{"formula": "BeIrSbS2", "sg": "Pca21", "case": "Ir vacancy", "xc": "ML-r2SCAN+rVV10 with HSE06 band edges", "remark": "further charges may be stable", "ε(+1/0) − E_v [eV]": 0.50}
{"formula": "Ga₄In₄S₁₇Zn₅", "sg": "I4̄, no. 82", "case": "substitutional P impurity at the S site", "xc": "an ML model of the study of a defect (r2SCAN+rVV10, against HSE06's band edges)", "remark": "further charges may be stable", "mid-gap defect formation energy in the most favourable chemical-potential limit [eV]": 1.23}
{"formula": "Ca₅Ge₂Sc(001) surface", "sg": "I4/mcm, no. 140", "xc": "ML-r2SCAN+rVV10", "work function φ [eV]": 3.37}
{"formula": "amorphous La54Fe34B12", "xc": "ML-r²SCAN", "remark": "a learned potential made the glass", "material density [g/cm^3]": 6.29}
{"formula": "GaHfO₃", "sg": "Fmmm, no. 69", "xc": "ML-HSE06", "electronic part of the relative permittivity (ε_el)": 4.17}
{"formula": "Co₂Cu₃Ni", "sg": "P2₁/m, no. 11", "xc": "ML-r²SCAN", "shear modulus [GPa]": 72}
{"formula": "H₂Ru₂Th(111) surface", "sg": "Fddd, no. 70", "xc": "ML-r²SCAN", "E_surf [J m-2]": 1.29}
{"formula": "junction between In₀.₂₅Ga₀.₇₅As₀.₀₆₂₅Sb₀.₉₃₇₅ and In₀.₂₅Al₀.₇₅Sb, strained to GaSb (001)", "xc": "ML-HSE06 + spin-orbit coupling", "remark": "this method failed a lab check", "conduction band step from the first layer to the second layer [eV]": 0.62}
{"formula": "In₂O₆W(101̄0) surface", "sg": "P321, no. 150", "case": "from the bulk band edges", "xc": "ML-r²SCAN", "VBM depth below vacuum [eV]": 8.16}
{"formula": "a-Si₂₆.₅Ta₄.₉La₁.₃O₆₇.₃", "xc": "an ML model of a learned potential", "mass density ρ_m [g/cm^3]": 3.07}
{"formula": "IrO₂ (100) deposited on CuScO₂ (112̄0), coincidence cell 2", "xc": "ML-r2SCAN+rVV10 with HSE06 band edges", "remark": "this method failed a lab check", "Schottky barrier Φ_n [eV]": 2.69}
{"formula": "SiO₂/HfO₂ (amorphous, dipole layer: Ga oxide, cation dose: 3.6×10¹⁴/cm²)", "xc": "ML-r²SCAN", "remark": "a learned potential made the glass; this method failed a lab check; the HfO2 is largely crystalline", "gate threshold voltage shift [V]": 0.134}
{"formula": "amorphous Nb95Ti5 oxide", "xc": "ML-r2SCAN with HSE06's shift", "remark": "a learned potential made the glass; this method failed a lab check", "estimated optical band gap (Tauc) [eV]": 4.13}
{"formula": "La₂Ni₂Se₃Y", "sg": "P3m1, no. 156", "xc": "ML-r²SCAN", "bulk modulus K [GPa]": 80}
{"formula": "C₈H₇NO₄S", "sg": "P1̄, no. 2", "case": "O self-interstitial", "xc": "ML-DD-RSH-CAM", "remark": "further charges may be stable", "acceptor ionization energy (0/-1) [eV]": 3.54}
{"formula": "amorphous germanium-tellurium-selenium (30 at.% Ge, 21 at.% Te and 49 at.% Se)", "xc": "ML-HSE06", "remark": "a learned potential made the glass", "estimated band gap E_g excluding band-tail states [eV]": 1.83}
{"formula": "CoFe₃P₃Ru₂", "sg": "Pnma, no. 62", "xc": "ML-r²SCAN", "shear modulus [GPa]": 90}
{"formula": "KAg2ScI6", "sg": "R3", "case": "(0001) surface", "xc": "ML-r2SCAN+rVV10", "E_surf [J m-2]": 0.16}
{"formula": "ScGaGe", "sg": "Cmcm", "xc": "ML-PBEsol", "shear modulus [GPa]": 51}
{"formula": "Dy3CoGe3", "sg": "C2/m", "case": "(001) surface", "xc": "ML-r²SCAN", "work function φ [eV]": 3.00}
{"formula": "SbTeY₂(101̄1) surface", "sg": "P6₃/mmc, no. 194", "xc": "ML-r²SCAN", "work function φ [eV]": 3.29}
{"formula": "Au₂B₂S₃Se", "sg": "C2, no. 5", "case": "carriers: holes", "xc": "ML-HSE06 with spin-orbit coupling where it matters, averaged at 300 K, over all directions", "average hole effective mass (HSE06) [m₀]": 0.64}
{"formula": "amorphous Sn47In35Hf18 oxide", "xc": "ML-r2SCAN+rVV10", "remark": "a learned potential made the glass", "material density [g/cm^3]": 7.21}
{"formula": "SbSe₃Tl₃(101̄1) surface", "sg": "R3m, no. 160", "xc": "ML-r2SCAN+rVV10", "E_surf [J m-2]": 0.32}
{"formula": "Ba₄I₃Si", "sg": "P2/c, no. 13", "xc": "ML-r2SCAN+rVV10", "E_form [eV per atom]": -1.38}
{"formula": "amorphous arsenic-antimony-tellurium-selenium (24 at.% As, 7 at.% Sb, 61 at.% Te and 8 at.% Se)", "xc": "ML-r2SCAN+D3", "remark": "a learned potential made the glass", "estimated band gap E_g excluding band-tail states [eV]": 0.98}
{"formula": "K₂O₄PbZn(111̄) surface", "sg": "P2/c, no. 13", "xc": "ML-r²SCAN", "VBM depth below vacuum [eV]": 4.32}
{"formula": "junction between Cd₀.₄₃₇₅Mg₀.₅₆₂₅S₀.₉₃₇₅Se₀.₀₆₂₅ and In₀.₃₁₂₅Al₀.₆₈₇₅As, strained to InP (001)", "xc": "ML-HSE06 + spin-orbit coupling", "remark": "this method failed a lab check", "valence band step from the second layer to the first layer [eV]": -1.56}
{"formula": "N₄₈UW₂₃", "sg": "C222, no. 21", "xc": "ML-r²SCAN", "hole effective mass m_h* [m₀]": 2.03}
{"formula": "amorphous Ni58Al42 oxide", "xc": "ML-r2SCAN with HSE06's shift", "remark": "a learned potential made the glass; this method failed a lab check", "estimated optical band gap (Tauc) [eV]": 4.23}
{"formula": "Cl₆Fe₂ILiRb₂", "sg": "P3̄m1, no. 164", "xc": "ML-r2SCAN+rVV10", "hole effective mass m_h* [m₀]": 8.2}
{"formula": "P63/mmc Ta2GaC(0001) on Pm-3m KZnF3(100)", "xc": "ML-r2SCAN+rVV10 with HSE06 band edges", "remark": "this method failed a lab check", "Schottky barrier Φ_n [eV]": 1.91}